These calculated values have been blurred a little, so none is exact.

The table lists the approximate r2SCAN segregation energy (from the interior of Si0.5Ge0.5) for boron occupying Ge or Si lattice sites at the interface of Si0.5Ge0.5 on (111)-oriented silicon (0.65 x 10^14 cm^-2) (remark: the alloy is an ordered stand-in) as about 0.03 eV.
With the approximate r2SCAN functional, the segregation energy (from the interior of GaAs) for B replacing Al or Ga at the interface of Al0.5Ga0.5As grown on GaAs(001) (0.78 x 10^14 cm^-2) works out to about 0.00 eV.
Question: For Be in place of Ge or Si at the interface of Ge on Si(111) (1.95×10¹⁴ per cm²), what is the segregation energy (from the interior of Si) in approximate r2SCAN? Answer: about -1.2 eV.
For reference, the approximate r2SCAN segregation energy (from the interior of GaN) for Mg replacing Al or Ga at the interface of AlN grown on GaN(0001) (2.85 x 10^14 cm^-2) is about -0.04 eV.
Our approximate r2SCAN estimate of the segregation energy (from the interior of Si0.5Ge0.5) for tin occupying Ge or Si lattice sites at the interface of Si0.5Ge0.5 on (001)-oriented silicon (0.84 x 10^14 cm^-2) (remark: the alloy is an ordered stand-in) is 0.03 eV.
With approximate r2SCAN, the segregation energy (from the interior of Si0.75Ge0.25) for an interstitial fluorine impurity at the film-substrate interface of Si0.75Ge0.25 on Si(110) (1.19 x 10^14 cm^-2) (remark: the alloy is an ordered stand-in) is about 0.05 eV.
The value we adopt for the approximate r2SCAN segregation energy (from the interior of Si0.5Ge0.5) of thallium occupying Ge or Si lattice sites at the interface of Si0.5Ge0.5 on (110)-oriented silicon (1.19 x 10^14 cm^-2) (remark: the alloy is an ordered stand-in) is about -0.05 eV.
The approximate r2SCAN functional places the segregation energy (from the interior of In0.5Al0.5P) for an interfacial Be impurity occupying the Al, Ga or In site in the In0.5Al0.5P-on-In0.5Ga0.5P(001) heterostructure (0.78 x 10^14 cm^-2) at about -0.2 eV.
